Estimated by a model fitted to DFT

formula, functional, remark, result
rhombohedral LaCuO3(01-12)/hexagonal Zr(0001) stack, ML-estimated r2SCAN+rVV10, -, work of separation per unit area 8.82 J/m²
Al(111) bonded to SiO2(100) (rutile structure), ML-estimated r2SCAN+rVV10, this method failed a lab check: a work of adhesion's change between two substrates, interface separation energy 0.33 J/m²
Mn5Si3-type Y5Si3(10-10)/fcc Pd(111) stack, ML-estimated r2SCAN+rVV10, -, work of separation per unit area 4.29 J/m²
cubic Mo3Ge(100)/cubic BeSe(100) stack, ML-estimated r2SCAN+rVV10, this method failed a lab check: work of separation, work of separation per unit area 2.21 J/m²
antiperovskite Ti3InN(111)/fcc Pt(111) stack, ML-estimated r2SCAN+rVV10, -, work of separation per unit area 5.38 J/m²
fcc Cu(110)/antifluorite K2S(110) stack, ML-estimated r2SCAN+rVV10, this method failed a lab check: work of separation, work of separation per unit area 1.04 J/m²
tetragonal Mo2B(101)/cubic Fe4N(111) stack, ML-estimated r2SCAN+rVV10, -, work of separation per unit area 5.14 J/m²
orthorhombic Mo2C(010)/orthorhombic Co2Si(101) stack, ML-estimated r2SCAN+rVV10, -, work of separation per unit area 4.97 J/m²
tetragonal FePd(001)/TiO2(112) (I4_1/amd) stack, ML-estimated r2SCAN+rVV10, this method failed a lab check: work of separation, work of separation per unit area 1.75 J/m²
hexagonal Hf5Si3(10-11)/β-Mo2N(100) stack, ML-estimated r2SCAN+rVV10, -, work of separation per unit area 3.51 J/m²
monoclinic Pd7Se2(001)/tetragonal Zr3Te(110) stack, ML-estimated r2SCAN+rVV10, -, work of separation per unit area 4.72 J/m²
orthorhombic Ru2Si(001)/C15 ZrW2(110) stack, ML-estimated r2SCAN+rVV10, -, work of separation per unit area 5.74 J/m²
cubic TiRu(110)/cubic Dy2O3(110) stack, ML-estimated r2SCAN+rVV10, this method failed a lab check: work of separation, work of separation per unit area 2.1 J/m²
cubic BAs(100)/tetragonal K2PdCl4(001) stack, ML-estimated r2SCAN+rVV10, -, work of separation per unit area 0.43 J/m²
cubic TbNiSb(110)/cubic ZnSe(110) stack, ML-estimated r2SCAN+rVV10, -, work of separation per unit area 1.07 J/m²
cubic SrTiO3(100)/rock-salt KI(100) stack, ML-estimated r2SCAN+rVV10, -, work of separation per unit area 0.4 J/m²
hcp Lu(10-10)/tetragonal Sr2TiO4(001) stack, ML-estimated r2SCAN+rVV10, this method failed a lab check: work of separation, work of separation per unit area 1.57 J/m²
1T-PtTe2(0001)/rock-salt ThSe(100) stack, ML-estimated r2SCAN+rVV10, -, work of separation per unit area 1.05 J/m²
Pd(001) on YB-ended YB2(11−21) (aluminium diboride structure), ML-estimated r2SCAN+rVV10, "this method has passed no lab check, and failed one on pairs that react", interface separation energy 4.01 J/m²
cubic RuSi(110)/tetragonal Cu2ZnSiTe4(110) stack, ML-estimated r2SCAN+rVV10, -, work of separation per unit area 1.62 J/m²
Pm-3m Pd3Sn(111) on Fm-3m Pt(111), ML-estimated r2SCAN+rVV10, -, work of separation per unit area 3.63 J/m²
Pnma Sr3SiO(010) on R-3m KNdS2(0001), ML-estimated r2SCAN+rVV10, -, work of separation per unit area 0.76 J/m²
Co(0001) bonded to Re-ended ReB2(0001) (rhenium diboride structure), ML-estimated r2SCAN+rVV10, "this method has passed no lab check, and failed one on pairs that react", interface separation energy 5.21 J/m²
Fm-3m Co2MnSi(110) on Fd-3m Si(110), ML-estimated r2SCAN+rVV10, this method failed a lab check: work of separation, work of separation per unit area 3.58 J/m²
P6/mmm TiB2(10-11) on P42/mnm MnF2(100), ML-estimated r2SCAN+rVV10, this method failed a lab check: work of separation, work of separation per unit area 1.26 J/m²
cubic LaCd(100)/hexagonal LaCu2(10-10) stack, ML-estimated r2SCAN+rVV10, -, work of separation per unit area 2.63 J/m²
hexagonal YB2(10-10)/tetragonal Co2B(101) stack, ML-estimated r2SCAN+rVV10, -, work of separation per unit area 5.74 J/m²
fcc Al(111)/tetragonal PdHg(110) stack, ML-estimated r2SCAN+rVV10, -, work of separation per unit area 2.3 J/m²
I4/mcm CoSn2(101) on Cmcm VB(010), ML-estimated r2SCAN+rVV10, -, work of separation per unit area 3.13 J/m²
bcc Cr(110)/α-Ge3N4(10-10) stack, ML-estimated r2SCAN+rVV10, this method failed a lab check: work of separation, work of separation per unit area 4.01 J/m²
trigonal Ti3O(0001)/bcc Mo(111) stack, ML-estimated r2SCAN+rVV10, -, work of separation per unit area 4.81 J/m²
cubic V3Sb(110)/α-Ga(111) stack, ML-estimated r2SCAN+rVV10, -, work of separation per unit area 4.67 J/m²